Task: estimate the ML model of a dielectric-dependent hybrid + spin-orbit coupling result for a KNbO3/BiGaO3 heterostructure on a (001) SrTiO3 substrate (remark: this method failed a lab check).
Answer: valence band discontinuity ΔE_v (positive if higher in KNbO3) -0.89 eV

Q: What does an ML model of a dielectric-dependent hybrid + spin-orbit coupling give for a β-Al1.25In0.25Ga0.5O3/β-Al0.5In0.25Ga1.25O3 heterostructure on a (001) β-Al0.75Ga1.25O3 substrate (remark: this method failed a lab check)?
A: The valence band discontinuity ΔE_v (positive if higher in β-Al1.25In0.25Ga0.5O3) is -0.28 eV.

Q: What does an ML model of a dielectric-dependent hybrid + spin-orbit coupling give for SrSnO3/PbZr0.75Hf0.25O3 on BaHf0.25Ti0.75O3(001) (remark: this method failed a lab check)?
A: The valence band discontinuity ΔE_v (positive if higher in SrSnO3) is -1.44 eV.

Task: estimate the ML model of a dielectric-dependent hybrid + spin-orbit coupling result for NaNbO3/KTa0.75Nb0.25O3 on SrTiO3(001) (remark: this method failed a lab check).
Answer: valence band discontinuity ΔE_v (positive if higher in NaNbO3) 0.04 eV

Q: What does an ML model of a dielectric-dependent hybrid + spin-orbit coupling give for an AgSbO3/LaGaxSc1−xO3 (x = 0.5) heterostructure on a (001) Ba0.5Sr0.5TiO3 substrate (remark: this method failed a lab check)?
A: The valence band discontinuity ΔE_v (positive if higher in AgSbO3) is 0.65 eV.

Task: estimate the ML model of a dielectric-dependent hybrid + spin-orbit coupling result for a β-AlxIn1−xGaO3 (x = 0.75)/β-AlGaO3 heterostructure on a (001) β-AlGaO3 substrate (remark: this method failed a lab check).
Answer: valence band discontinuity ΔE_v (positive if higher in β-Al0.75In0.25GaO3) 0.15 eV

Task: estimate the ML model of a dielectric-dependent hybrid + spin-orbit coupling result for a LaAlxIn1−xO3 (x = 0.25)/LaScO3 heterostructure on a (001) Ba0.5Sr0.5TiO3 substrate (remark: this method failed a lab check).
Answer: valence band discontinuity ΔE_v (positive if higher in LaAl0.25In0.75O3) 0.21 eV

Q: What does an ML model of a dielectric-dependent hybrid + spin-orbit coupling give for NaSbO3/Y0.5Bi0.5ScO3 on KTa0.75Nb0.25O3(001) (remark: this method failed a lab check)?
A: The valence band discontinuity ΔE_v (positive if higher in NaSbO3) is -1.48 eV.

Q: What does an ML model of a dielectric-dependent hybrid + spin-orbit coupling give for a β-YxIn1−xGaO3 (x = 0.75)/β-Ga2O3 heterostructure on a (010) β-In0.25Ga1.75O3 substrate (remark: this method failed a lab check)?
A: The valence band discontinuity ΔE_v (positive if higher in β-Y0.75In0.25GaO3) is 0.03 eV.

Q: What does an ML model of a dielectric-dependent hybrid + spin-orbit coupling give for a SrTiO3/SrHfxSn1−xO3 (x = 0.25) heterostructure on a (001) K0.5Ag0.5NbO3 substrate (remark: this method failed a lab check)?
A: The valence band discontinuity ΔE_v (positive if higher in SrTiO3) is 1.01 eV.

Q: What does an ML model of a dielectric-dependent hybrid + spin-orbit coupling give for a KTaxNb1−xO3 (x = 0.25)/CaSnO3 heterostructure on a (001) KTaO3 substrate (remark: this method failed a lab check)?
A: The valence band discontinuity ΔE_v (positive if higher in KTa0.25Nb0.75O3) is 0.76 eV.

Task: estimate the ML model of a dielectric-dependent hybrid + spin-orbit coupling result for Y0.5Bi0.5Al0.5Lu0.5O3/LaAlO3 on SrTiO3(001) (remark: this method failed a lab check).
Answer: valence band discontinuity ΔE_v (positive if higher in Y0.5Bi0.5Al0.5Lu0.5O3) 1.09 eV